About these data: all values are estimated by a machine-learned model of the named method and are neither calculated nor measured. Some random noise has been added.

Within estimated r2SCAN+rVV10, the interfacial work of separation for the Ag (111)/LaOBr (001) interface after the addition of a sheet density of 2.9e14 hydrogen atoms per cm² (remark: this method failed a lab check: a work of adhesion's change between two substrates) comes to 0.39 J m⁻².
For a pair made of the manganese interstitial and the tungsten interstitial (Mn_i–W_i) in zinc-blende Si0.5Ge0.5 (ordered alloy structure), the pair binding energy (neutral defects, energy cost of separating the pair) at the estimated HSE06 level of theory is 0.64 eV.
Next is H on O's site next to interstitial Sc in rutile GeO2 (P42/mnm), where estimated HSE06 puts the E_bind (neutral pair from neutral constituents, positive if bound) at 0.66 eV.
The predicted interfacial work of separation for Sn (100) on HfSi (210) with chlorine at 4.7 atoms per nm² trapped beneath the film (remark: not checked against measurements), using estimated r²SCAN, is 0.07 J m⁻².
The estimated HSE06 number for the binding energy E_b (neutral defects, > 0 is attractive) of Mn on Ge's site next to interstitial Zr in zinc-blende SiGe (F-43m, an ordered alloy) is 2.65 eV.
Entry for the vacancy–Pd complex (V_O–Pdᵢ) in fluorite CeO₂: estimated HSE06 binding energy of the complex for neutral pair from neutral constituents (positive = bound) = 1.80 eV.
Method: estimated HSE06; property: Eb (neutral defects, energy released on pairing); structure: the O_{Si}–Feᵢ center in zinc-blende SiGe (an ordered alloy); value: 2.0 eV.
We consider the complex formed by Nb at an interstitial site and Mo at an interstitial site in rhombohedral lanthanum aluminate, for which the estimated HSE06 Eb (neutral defects, > 0 is attractive) is 2.5 eV.
Result for the vanadium interstitial at the buried interface of NiGa (CsCl type)-covered Si (001) (remark: an idealized interface), estimated r²SCAN level, interface segregation energy (referenced to the dopant inside the semiconductor, negative if the best interface site attracts it): -1.4 eV.
With the estimated r²SCAN functional, the relaxed separation energy per unit area for the TiAl (101)/CaZrO3 (001) interface after the addition of 8.7e14 atoms/cm² of fluorine (remark: not checked against measurements) works out to about 1.0 J m⁻².
The binding energy (energy cost of separating the pair) for neutral pair from neutral constituents for Ba on Ge's site next to interstitial F in alpha-quartz GeO2 (P3121), according to estimated HSE06, is 1.5 eV.
